ML estimates for possibly hypothetical materials (not simulated directly)

We ran ML-r²SCAN on Mg2Sc3TiO8 in R-3m and found that its effective mass of a hole (m*h) is 14.2 m_e.
When C22H30AuS4 in P-1 is calculated with ML-r2SCAN+rVV10, the effective mass of a hole (m*h) is 5.5 m_e.
When Sr3PtO2(ScO3)2 in C2/m, #12 is calculated with ML-r²SCAN, the effective mass of a hole (m*h) is 2.52 m_e.
We ran ML-r2SCAN+U on HfV11O30 in Pm, #6 and found that its effective mass of a hole (m*h) is 7.3 m_e.